Calculated results with some random noise added

The W_In–Hᵢ complex in InGaZnO₄ (P2/m) (long-range-ordered alloy) was studied in approximate HSE06, where its association energy for W_In (q = +1) + Hᵢ (q = +1) -> (W_In–Hᵢ) (q = +2) (energy cost of separating the pair) equals -0.54 eV.
Within approximate HSE06, Lu on Hf's site next to Sc on Hf's site in monoclinic HfO2 (P21/c) (remark: the host may rearrange around Lu_Hf–Sc_Hf(+2); the host may rearrange around Lu_Hf–Sc_Hf(+1)) is found to have a charge-state transition level (2+/+) referenced to the VBM of 0.3 eV.
The N_O–Si_Al complex in α-Al₂O₃ was studied in approximate HSE06 (remark: N_O–Si_Al(+4) may not be converged), where its charge-state transition level (4+/3+) under the CBM equals 8.04 eV.
W migration by the interstitial mechanism in HfZrO4 (Pc) (ordered ferroelectric, charge +6) was studied in approximate HSE06 (remark: r2SCAN's barrier changed by -1.08 eV from the smaller supercell to the larger, so it may not be converged in the cell's size; In r2SCAN a form with the displaced host atom further from the guest, or the host further rearranged, lies up to 0.8 eV below the lowest compact form; The r2SCAN search in 96 sites also met a path whose top is at only about 2.0 eV), where its migration barrier height along [0 0 1] equals 2.71 eV.
Ag migration by the interstitial mechanism in AlAs (F-43m) (zinc-blende, charge +1) was studied in approximate HSE06, where its barrier to long-range migration in three dimensions equals 0.09 eV.
The F_O–N_O complex in wurtzite ZnO (P6₃mc) was studied in approximate HSE06 (remark: F_O–N_O(+5) has rearranged away from the named sites; F_O–N_O(+5) may not be converged; the host may rearrange around N_O(+3)), where its association energy for F_O (q = +1) + N_O (q = +3) + h⁺ -> (F_O–N_O) (q = +5) (energy cost of separating the pair) equals -1.11 eV.
Migration of the Au interstitial in 4H-SiC (P6₃mc) (charge state +1) was studied in approximate r²SCAN, where its E_mig within the (0 0 1) plane equals 1.42 eV.
Be on Al's site next to a vacancy of Al in wurtzite AlN (P63mc) was studied in approximate HSE06 (remark: Be_Al–v_Al(+1) can rearrange into a lower defect; the host may rearrange around Be_Al–v_Al(+1); Be_Al–v_Al can rearrange into a lower defect; v_Al can rearrange into a lower defect), where its association energy for Be_Al (q = 0) + V_Al (q = +1) -> (Be_Al–V_Al) (q = +1) (energy cost of separating the pair) equals 1 eV.